Compound; Functional; Electronic permittivity
orthorhombic CaRbF3; ML-r2SCAN; 2.06